Estimates, from a fitted model

For each compound: ML-estimated band gap [electron-volts]; ML-estimated melting point [kelvins]; ML-estimated Debye temperature [K]; ML-estimated room-temperature thermal conductivity [W/(m K)]; ML-estimated bulk modulus [GPa]
Cl11Cu2Mo4 (#15) = 2.3, 745, 195, 1.28, 25.9
Cs2In2SiS6 = 3.4, 1109, 181, 0.79, 19.7
CuHgClO = 2.1, 835, 152, 1.11, 44.3
Ba1.8Ca0.2IrO4 = 0.23, 1795, 324, 1.60, 128
Pna21 LiAlS2 = 5.0, 1470, 425, 10.2, 50.0
HoPd3O4 = 0.58, 1794, 348, 5.9, 193
InTaSe5 = 1.1, 1143, 170, 1.22, 28.9
AsK3Nb2S11 = 2.1, 919, 223, 1.07, 19.7
InP0.91Sb0.09 = 1.1, 1195, 288, 15.2, 66
Ba5B3S9F = 3.3, 1341, 229, 0.97, 38.7
Tb7RhBr10.2Cl1.8 = 0.9, 1160, 162, 0.76, 23.7
Si(SnO2)2 = 3.0, 1095, 315, 2.79, 39.1
K4Hf3Se13.3S0.7 = 2.0, 1037, 174, 0.89, 24.3
Zn0.3Mn2.7O4 = 2.3, 1743, 494, 4.22, 178
AsSI0.95Cl0.05 = 2.0, 543, 152, 1.12, 15.2
CaMoCO5 = 2.0, 1369, 435, 4.28, 84